# Properties predicted by machine learning (not simulated directly)

[ML-r²SCAN+rVV10 with HSE06 band edges] Pb (111)/rock salt-structured NaF (110): n-type Schottky barrier = 3.46 eV
[ML-r2SCAN] amorphous Si78Sr22 oxynitride with 17% N (remark: a learned potential made the glass): predicted band gap including tail states = 3.61 eV